Surrogate-model predictions

## cubic CoGa (110)/tetragonal BST50 (110) [perovskite (100)]
surrogate r2SCAN+rVV10 results
remark: this method failed a lab check: work of separation
ideal work of separation (W_sep): 1.5 J m⁻²

## P6/mmm LaGa2(10-12) on Im-3m Cr(110)
surrogate r2SCAN+rVV10 results
ideal work of separation (W_sep): 2.8 J m⁻²

## Pnma PtGe(101) on Cmcm YSi(010)
surrogate r2SCAN+rVV10 results
ideal work of separation (W_sep): 3 J m⁻²

## orthorhombic Cu₂SnTe₃ (101)/cubic iridium (111)
surrogate r2SCAN+rVV10 results
ideal work of separation (W_sep): 2.3 J m⁻²

## Fm-3m Li2Se(110) on I-42d MgSiAs2(101)
surrogate r2SCAN+rVV10 results
ideal work of separation (W_sep): 0.6 J m⁻²

## P63/mmc ZrNi3(0001) on P-3m1 MgBe2N2(0001)
surrogate r2SCAN+rVV10 results
remark: this method failed a lab check: work of separation
ideal work of separation (W_sep): 1.5 J m⁻²

## P4/mmm FePd(101) on Fm-3m NdSe(100)
surrogate r2SCAN+rVV10 results
ideal work of separation (W_sep): 2 J m⁻²

## orthorhombic barium titanate (100)/cubic rubidium chloride (100)
surrogate r2SCAN+rVV10 results
ideal work of separation (W_sep): 0.5 J m⁻²